Machine-learning estimates, not calculations

| Formula | Space group | System | Functional | Result |
|---|---|---|---|---|
| 4H-SiC | - | nearest-neighbor pair of S on the C site and Mg on the C site | ML-estimated HSE06 | binding energy (positive if they attract) (Mg_C(-1) + S_C(+2) → Mg_C–S_C(+1)) 1.2 eV |
| β-Ga2O3 | - | complex of barium on the gallium site and magnesium substituting for gallium | ML-predicted HSE06 | fixed-charge binding energy for Ba_Ga(-1) + Mg_Ga(-1) → Ba_Ga–Mg_Ga(-2) -0.31 eV |
| bixbyite In2O3 | Ia-3 | vacancy on the In sublattice and Sr substituting for In side by side | ML-estimated HSE06 | binding energy, neutral complex from neutral partners 1.79 eV |
| rhombohedral LaAlO3 | R-3c | B atom occupying a La site paired with Hf on the Al site | surrogate HSE06 | fixed-charge binding energy for B_La(0) + Hf_Al(+1) → B_La–Hf_Al(+1) 0.55 eV |
| beta-Si3N4 | - | nearest-neighbor pair of Hf in place of one Si atom and Fe replacing a Si atom | estimated HSE06 | binding energy for all-neutral constituents 0.32 eV |
| Hf0.5Zr0.5O2 in hafnia's polar orthorhombic form, with Hf and Zr in alternate (001) planes | - | La-on-Hf substitution as a nearest neighbour of Ge on the Hf sublattice | estimated HSE06 | binding energy, neutral complex from neutral partners 0.67 eV |
| monoclinic ZrO2 | - | Ta substituting for Zr and Ta at a site normally held by Zr side by side | ML-predicted HSE06 | binding energy, neutral complex from neutral partners 0.16 eV |
| zinc-blende BAs | - | Y on the B site paired with interstitial N | ML-estimated HSE06 | neutral complex dissociation energy 0.38 eV |
| α-quartz SiO2 | - | complex of F in place of one O atom and S on the O site | ML-estimated HSE06 | energy lowering upon pairing, F_O(-1) + S_O(0) → F_O–S_O(-1) 0.72 eV |
| monoclinic HfO2 | - | interstitial Be next to interstitial Be | surrogate HSE06 | fixed-charge binding energy (q = +2) 0.72 eV |
| wurtzite GaN | - | B on Ga's site next to Lu on Ga's site | ML-HSE06 | stabilization energy of the pair in B_Ga(0) + Lu_Ga(0) → B_Ga–Lu_Ga(0) 0.3 eV |
| zinc-blende GaSb | - | single Zn atom replacing Ga as a nearest neighbour of the Mg_Ga substitutional defect | ML-HSE06 | energy lowering upon pairing, Mg_Ga(-1) + Zn_Ga(-1) + h⁺ → Mg_Ga–Zn_Ga(-1) -0.07 eV |
| corundum (Al2O3) | - | F_i interstitial beside zinc on the aluminum site | estimated HSE06 | pair binding energy for a Fermi level at the conduction band's bottom -0.23 eV |
| SiGe, ordered as zinc blende (the real alloy is random) | - | Ga on Si's site next to Nb on Ge's site | ML-predicted HSE06 | binding energy (positive if they attract) (Ga_Si(-1) + Nb_Ge(+1) → Ga_Si–Nb_Ge(0)) 0.64 eV |
| antiferrodistortive SrTiO3 | - | Si substituting for Sr with substitutional C on the O site as its nearest neighbour | surrogate HSE06 | binding energy of the +4 complex 1.82 eV |
| anatase (TiO2) | - | Hf_Ti-V_Ti pair | ML-estimated HSE06 | binding energy, neutral complex from neutral partners 0.15 eV |
| 2H-WS2 | P63/mmc | F substituting for S and F substituting for S on neighbouring sites | ML-predicted HSE06 | pair binding energy for a Fermi level at the conduction band's bottom 0.62 eV |
| zinc-blende InP | F-43m | nearest-neighbour pair of F occupying one P site and the Be-on-In substitution | surrogate HSE06 | binding energy when E_F lies at the valence band's top 1.13 eV |
| diamond cubic Si | Fd-3m | vanadium (V, which isn't a vacancy) on Si's site next to interstitial Si | estimated DFT-HSE06 | binding energy of the complex for Fermi energy at the conduction band edge (energy cost of separating the pair) 2.01 eV |
| zircon (ZrSiO4) | - | nearest-neighbor pair of phosphorus substituting for oxygen and substitutional beryllium on the silicon sublattice | ML-HSE06 | charge-conserving binding energy for Be_Si(0) + P_O(+5) → Be_Si–P_O(+5) 5.54 eV |
| AlN | - | interstitial H atom neighboring an interstitial vanadium atom | estimated DFT-HSE06 | binding energy (positive if they attract) (Fermi level at the valence band's top) -1.29 eV |
| diamond | - | N replacing a C atom paired with Te at a C site | ML-predicted HSE06 | neutral binding energy 2.58 eV |
| rutile GeO2 | - | interstitial Cu next to interstitial H | ML-HSE06 | binding energy with pair and constituents neutral 0.74 eV |
| cubic Sc2O3 | Ia-3 | complex of the Hf_Sc substitutional defect and W on the Sc sublattice at nearest-neighbour separation | ML-HSE06 | binding energy for all-neutral constituents 0.67 eV |